A fitted model's guesses for materials that may not exist

Task: estimate the ML-DFT (r2SCAN) result for SnAgTiGeC2O10 (space group C2/c).
Answer: electron effective mass 6.2 electron masses

Q: What does ML-r2SCAN, without spin-orbit coupling, over all directions give for Al3YCaO7 (space group P-1)?
A: The electron effective mass is 0.48 electron masses.

Q: What does ML-r2SCAN+rVV10 give for Hg3CdBr8 (space group Amm2)?
A: The electron effective mass is 0.34 electron masses.

Q: What does ML-r2SCAN+rVV10 give for Cu2NaRbI4 (space group I222)?
A: The electron effective mass is 0.60 electron masses.

Q: What does ML-DFT (r2SCAN) give for Ca4EuO10B3 (space group Cm)?
A: The electron effective mass is 30 electron masses.

Task: estimate the ML-r2SCAN+rVV10 result for Cd3MgRbSb3 (space group Pmm2).
Answer: electron effective mass 0.176 electron masses

Q: What does ML-r2SCAN+rVV10 give for RhYS3 (space group P2_1/c)?
A: The electron effective mass is 1.26 electron masses.

Q: What does ML-DFT (r2SCAN) give for Tl2Sb2SeS3 (space group Cmmm)?
A: The electron effective mass is 0.198 electron masses.